# Output of a DFT surrogate for known or invented materials (not calculations)

compound	symmetry	method	predicted E_gap [eV]
MgNiZn2	I4/mmm	ML-r²SCAN	0.00
Hf6P2N	R-3m	ML-r²SCAN	0.00
CoGaGe	Cm	ML-r²SCAN	0.00
Sc2In2Ti	P4/mbm	ML-r²SCAN	0.00